Surrogate-model predictions for known or invented materials (not calculations)

ML-r2SCAN+rVV10 run on Ge₅₆Sb₈Te₇Se₂₉ glass (remark: a learned potential made the glass) finished: E-modulus = 40.4 GPa